These calculated values have been blurred a little, so none is exact

{"formula": "4H-SiC", "case": "O_C-V_C complex", "xc": "approximate HSE06", "ε(+2/+1) − E_V [eV]": 1.22}
{"formula": "monoclinic HfO2", "case": "Nb on Hf's site next to a vacancy of O", "xc": "approximate HSE06", "binding energy (positive if they attract) (Nb_Hf(0) + v_O(0) → Nb_Hf–v_O(0)) [eV]": 0.59}
{"formula": "wurtzite GaN", "sg": "P63mc", "case": "first-neighbour pair formed by a single Li atom replacing Ga and the Li interstitial", "xc": "approximate HSE06", "binding energy of the neutral pair [eV]": 3.84}